Calculated results with some random noise added

approximate HSE06 predicts that the O vacancy paired with Ga at a site normally held by Al at nearest-neighbour distance in α-Al2O3 has a +2/0 level below the conduction band minimum of 4.92 eV.
approximate HSE06 predicts that the first-neighbour pair formed by the W_Hf substitutional defect and H at an interstitial site in Hf0.5Zr0.5O2 in hafnia's polar orthorhombic form, with Hf and Zr in alternate (001) planes (remark: some electrons of W_Hf–H_i(-3) may be the host's own; some electrons of W_Hf–H_i(-5) may be the host's own; W_Hf–H_i(-5) may not be converged; the host may rearrange around W_Hf–H_i(-5)) has a depth of the -3/-5 level below the CBM of 0.21 eV.
approximate HSE06 gives a complex of a vacancy on the N sublattice and the Be_B substitutional defect at nearest-neighbour separation in h-BN (P63/mmc) a charge transition level (-1/-2) below the conduction band minimum of -0.41 eV.
approximate HSE06 gives the Se vacancy next to an extra, interstitial H atom in 2H-WSe2 (P63/mmc) a binding energy (Fermi level at the valence band's top) of 0.87 eV.
approximate HSE06 predicts that Sr in place of one La atom in hexagonal La2O3 (P-3m1) (remark: the host may rearrange around Sr_La(+1)) has a position of the +1/0 level above the VBM of 0.42 eV.
approximate HSE06 predicts that Au at a Si site next to a B_Si substitution in silicon has a binding energy (positive if they attract) (Fermi level at mid-gap) of 0.19 eV.
approximate HSE06 gives the nearest-neighbour configuration of N substituting for C and the Si_C substitutional defect in cubic diamond (C) a +1/0 level relative to the VBM of 3.25 eV.
approximate r2SCAN gives the +2 state of Mg on interstitial sites in rutile GeO2 a kinetic barrier to long-range diffusion (along [0 0 1]) of 0.74 eV.